Estimated by a model fitted to DFT

With surrogate r2SCAN+rVV10, we obtain for RuAl(110) deposited on RbCaF₃(110) (remark: this method failed a lab check: work of separation) an interface separation energy of 0.65 J/m^2.
Calculations on P63/mmc MnAs(10-10) on I-42d CuInS2(110) with surrogate r2SCAN+rVV10 (remark: this method failed a lab check: work of separation) yield an interface separation energy of 1.2 J/m^2.
With surrogate r2SCAN+rVV10, we obtain for NiSi(011) deposited on monoclinic BiVO₄(11-1) (remark: this method failed a lab check: work of separation) an interface separation energy of 1.56 J/m^2.
With surrogate r2SCAN+rVV10, we obtain for KYS₂(10-14) deposited on OsP₂(101) an interface separation energy of 0.92 J/m^2.
With surrogate r2SCAN+rVV10, we obtain for NaCl(100) deposited on NaN₃(01-12) an interface separation energy of 0.24 J/m^2.
With surrogate r2SCAN+rVV10, we obtain for Zn(0001) deposited on CdTe(111)B (remark: this method failed a lab check: work of separation) an interface separation energy of 0.63 J/m^2.
Calculations on Fm-3m TaN(100) on Pm-3m VIr3(100) with surrogate r2SCAN+rVV10 yield an interface separation energy of 4.53 J/m^2.
With surrogate r2SCAN+rVV10, we obtain for Mg(0001) on TiO2(110) (rutile structure) (remark: this method failed a lab check: a work of adhesion's change between two substrates) a work of interfacial separation per unit area of 1.83 J/m^2.